Estimated by a model fitted to DFT

Calculations on Se_N–Mo_Ga in wurtzite gallium nitride with estimated HSE06 hybrid DFT yield an E_b (positive if bound) for neutral defects of 0.53 eV. With ML-estimated HSE06 hybrid DFT, we obtain for Fᵢ–Ca_Ga in beta-gallium oxide (space group C2/m) an E_b (positive if bound) for Ca_Ga (q = 0) + Fᵢ (q = +1) ⇌ (Ca_Ga–Fᵢ) (q = +1) of 1.03 eV.